Lu2Ca2O5 [P212121] | ML-G0W0 with spin-orbit coupling | predicted band gap: 6.03 eV
C9H24CoNP2S [P-1, No. 2] | ML-HSE06 | predicted band gap: 3.83 eV